# Machine-learning estimates for real and hypothetical materials (not calculations)

When a-(Al2O3)0.74(Ga2O3)0.26 is calculated with an ML model of a learned potential, the ρ_mass is 3.33 g cm⁻³. When amorphous Al50Sc25Si25 oxide is calculated with an ML model of a learned potential, the ρ_mass is 2.94 g cm⁻³. When a-Ge16As15Te8S61 is calculated with an ML model of a learned potential, the ρ_mass is 2.94 g cm⁻³. When a-Ge5Si5Se90 is calculated with an ML model of a learned potential, the ρ_mass is 3.90 g cm⁻³. We ran an ML model of a learned potential on a-Ti0.51Si0.49O1.556N0.296 and found that its ρ_mass is 3.21 g cm⁻³. When amorphous Si49Sr34Mg13La4 oxide is calculated with an ML model of a learned potential, the ρ_mass is 3.45 g cm⁻³. When amorphous Se oxynitride with 40% N is calculated with an ML model of a learned potential, the ρ_mass is 3.71 g cm⁻³. When a-(SrO)0.663(Al2O3)0.205(SiO2)0.133 is calculated with an ML model of a learned potential, the ρ_mass is 3.78 g cm⁻³. We ran an ML model of a learned potential on amorphous Ge9Se21Te70 and found that its ρ_mass is 5.32 g cm⁻³. When a-Al0.92Sr0.08O0.808N0.435 is calculated with an ML model of a learned potential, the ρ_mass is 3.16 g cm⁻³. When a-(SiO2)0.925(Ta2O5)0.075 is calculated with an ML model of a learned potential, the ρ_mass is 2.88 g cm⁻³. We ran an ML model of a learned potential on amorphous As92Ta8 oxide and found that its ρ_mass is 3.90 g cm⁻³. When a-(Ta2O5)0.617(Al2O3)0.122(SiO2)0.261 is calculated with an ML model of a learned potential, the ρ_mass is 5.54 g cm⁻³. We ran an ML model of a learned potential on a-Si0.85Y0.15O1.676N0.166 and found that its ρ_mass is 2.71 g cm⁻³. We ran an ML model of a learned potential on a-(Sc2O3)0.342(SiO2)0.658 and found that its ρ_mass is 2.99 g cm⁻³. We ran an ML model of a learned potential on amorphous As28Si16S56 and found that its ρ_mass is 2.42 g cm⁻³. When a-(SiO2)0.75(Sc2O3)0.144(Y2O3)0.106 is calculated with an ML model of a learned potential, the ρ_mass is 3.06 g cm⁻³. When amorphous As19Si28Se53 is calculated with an ML model of a learned potential, the ρ_mass is 3.34 g cm⁻³. When a-Si0.77Ca0.23O1.265N0.336 is calculated with an ML model of a learned potential, the ρ_mass is 2.71 g cm⁻³. When a-Si0.92Ta0.08O1.36N0.453 is calculated with an ML model of a learned potential, the ρ_mass is 2.96 g cm⁻³. When a-Ge32Te60Se8 is calculated with an ML model of a learned potential, the ρ_mass is 5.18 g cm⁻³. When amorphous Y62V38 oxide is calculated with an ML model of a learned potential, the ρ_mass is 4.82 g cm⁻³. We ran an ML model of a learned potential on a-(SiO2)0.985(Al2O3)0.015 and found that its ρ_mass is 2.19 g cm⁻³. We ran an ML model of a learned potential on amorphous Ge86La7Ta7 oxide and found that its ρ_mass is 3.76 g cm⁻³. When a-(Al2O3)0.258(MgO)0.39(SiO2)0.352 is calculated with an ML model of a learned potential, the ρ_mass is 2.69 g cm⁻³. We ran an ML model of a learned potential on a-Si0.47Y0.25Al0.18Ti0.1O1.027N0.506 and found that its ρ_mass is 3.55 g cm⁻³. We ran an ML model of a learned potential on a-(SiO2)0.811(Al2O3)0.094(TiO2)0.078(La2O3)0.017 and found that its ρ_mass is 2.39 g cm⁻³. We ran an ML model of a learned potential on amorphous Y40Si38Al22 oxynitride with 20% N and found that its ρ_mass is 3.86 g cm⁻³. We ran an ML model of a learned potential on amorphous Si85Ta15 oxynitride with 7% N and found that its ρ_mass is 3.02 g cm⁻³. We ran an ML model of a learned potential on a-Si0.4Ta0.39Y0.21O1.045N0.697 and found that its ρ_mass is 5.67 g cm⁻³. When a-Si0.48Ta0.4Y0.12O1.184N0.637 is calculated with an ML model of a learned potential, the ρ_mass is 5.30 g cm⁻³. We ran an ML model of a learned potential on a-Si15Te27Se58 and found that its ρ_mass is 4.19 g cm⁻³.